Estimates, from a fitted model

For each compound: ML-estimated work function [eV]; ML-estimated thermal conductivity κ [W/m·K]
BiBr5PtRb2Se, 4.9, 0.36
Mn3Rb4Te5, 3.4, 1.3
Ag3Ni4Pt3, 4.8, 54
CeGa12, 4.2, 20
CaMgAlGeN, 3.2, 5.1
CuSr, 2.7, 50
CePt3B0.21Si0.79, 4.1, 7.9
TlBi0.28Sb0.72Te2, 4.8, 0.78
O12W7Y, 4.4, 5.3
RhC, 5.1, 28
AgSbSe6Ta2, 5.1, 1.0
Nd0.02Pr0.98B5.87, 3.0, 70
Au13N2, 5.2, 20
CH6NSnF3 [Pc], 5.0, 1.0
La0.17Sr0.83B6, 2.8, 17
PbBi1.8Sb0.2Te4 [R-3m], 5.1, 1.0
Ti1.98V0.02Cu, 4.0, 24
AsFFeTe, 4.8, 2.6
H8C4S2IN7, 5.1, 1.7
Na0.97Hg0.03, 2.7, 100
CsAs2Ru2, 1.9, 8.0
P2Ti, 4.7, 13
CH6NPdCl3, 5.2, 1.4
TlBi0.77Sb0.23Te2 [R-3m], 4.7, 0.77
P4S22Yb11, 4.4, 1.3
Si0.9C0.1 [P63/mmc], 4.7, 26
Bi5RbYb3, 3.1, 6.0
YAsS4, 5.2, 2.4
AgSb4Zr5, 4.1, 7.8
B18Ce4Co14Dy3, 3.4, 12
Zn1.7Sn0.3N2, 4.7, 10
CoSiTe, 4.7, 7.9